Surrogate-model predictions

GeO2 [P3121], interstitial Ag diffusion, α-quartz, charge 0
functional: ML-predicted HSE06
kinetic barrier to long-range diffusion: 0.19 eV

α-Al2O3, single P atom replacing Al as a nearest neighbour of a single C atom replacing O
functional: ML-predicted HSE06
remark: shallow levels aren't counted
+8/+6 level relative to the VBM: 0.41 eV

MoS2 [P63/mmc], Te interstitial with charge 0, bulk 2H
functional: estimated r2SCAN
kinetic barrier to long-range diffusion: 0.89 eV

ZnTe [F-43m], P at a site normally held by Te paired with Mg occupying one Zn site at nearest-neighbour distance
functional: ML-HSE06
complex binding energy for total charge -1: 0.27 eV

zinc-blende AlAs [F-43m], Si on Al's site next to interstitial F
functional: surrogate HSE06
remark: shallow levels aren't counted
transition level above valence band (+2/0): 0.17 eV

β-Si3N4, Mg on Si's site next to Sn on Si's site
functional: ML-HSE06
remark: shallow levels aren't counted
transition level above valence band (-2/-4): 4.94 eV

cubic Y2O3 [Ia-3], single Ga atom replacing Y paired with Cu at an interstitial site at nearest-neighbour distance
functional: ML-HSE06
remark: shallow levels aren't counted
location of ε(+1/-1) above the valence band edge: 4.53 eV

α-quartz SiO2, nearest-neighbour pair of S substituting for O and a single P atom replacing Si
functional: ML-predicted HSE06
binding energy (positive if they attract) (between neutral defects): 0.74 eV

A-La2O3, O vacancy paired with an extra, interstitial Co atom
functional: ML-predicted HSE06
remark: shallow levels aren't counted
thermodynamic +3/+2 level above the valence band: 3.57 eV

β-Ga2O3, Fe interstitial next to the Mg-on-Ga substitution
functional: ML-predicted HSE06
binding energy (positive if they attract) (Mg_Ga(-1) + Fe_i(0) → Mg_Ga–Fe_i(-1)): 0.25 eV

wurtzite ZnO, As at a Zn site next to a vacant O site
functional: ML-HSE06
binding energy (positive if they attract) (As_Zn(+1) + v_O(+2) → As_Zn–v_O(+3)): 0.16 eV

monoclinic HfO2 [P21/c], Al on Hf's site next to Si on O's site
functional: estimated HSE06
binding energy of the complex formed via Al_Hf(-1) + Si_O(-2) → Al_Hf–Si_O(-3): 0.47 eV

diamond cubic Si [Fd-3m], Cl_Si-Ga_Si complex
functional: ML-HSE06
fixed-charge binding energy for Cl_Si(+3) + Ga_Si(-1) → Cl_Si–Ga_Si(+2): 2.02 eV

germanium, extra Li atom between lattice sites with Zn occupying one Ge site as its nearest neighbour
functional: ML-predicted HSE06
binding energy (positive if they attract) (Zn_Ge(-2) + Li_i(+1) → Zn_Ge–Li_i(-1)): 0.71 eV

Pt [Fm-3m], vacancy-mediated Co diffusion, fcc, on Pt's site, paired with a vacancy of Pt
functional: ML-predicted r2SCAN
long-range migration barrier: 1.34 eV

wurtzite AlN [P63mc], complex of indium on the aluminum site and substitutional zirconium on the aluminum sublattice
functional: ML-HSE06
binding energy with the Fermi level at the valence band's top: -0.03 eV

zinc-blende GaAs, one Ca atom in place of a host Ga atom adjacent to a single Ga interstitial
functional: ML-predicted HSE06
binding energy for Ca_Ga(-1) + Ga_i(+3) → Ca_Ga–Ga_i(+2): 1.48 eV

wurtzite GaN, nearest-neighbor pair of an extra, interstitial carbon atom and bromine at a nitrogen site
functional: ML-HSE06
remark: shallow levels aren't counted
E(+2/+1) − E_VBM: 1.7 eV

zinc-blende GaP, La on Ga's site next to Li on Ga's site
functional: ML-estimated HSE06
binding energy for all-neutral constituents: 0.51 eV

HfZrO4 [Pc], Ga_Zr-La_Zr complex, an ordered alloy
functional: ML-estimated HSE06
remark: shallow levels aren't counted
ε(-2/-4) above the valence band maximum: 5.51 eV

hafnon, HfSiO4, Na_Hf substitution beside C in place of one Hf atom
functional: surrogate HSE06
binding energy, neutral complex from neutral partners: 1.71 eV

wurtzite BeO, C occupying one Be site directly beside substitutional Si on the Be site
functional: ML-predicted HSE06
fixed-charge binding energy (q = +4): -2.34 eV

4H-SiC, nearest-neighbour configuration of F at a site normally held by C and the Cl_Si substitutional defect
functional: ML-predicted HSE06
pair binding energy at total charge +1: 3.1 eV

ceria (CeO2), Li at an interstitial site and Ga on the Ce sublattice on neighbouring sites
functional: surrogate HSE06
energy lowering upon pairing, Ga_Ce(-3) + Li_i(+1) → Ga_Ce–Li_i(-2): 1.07 eV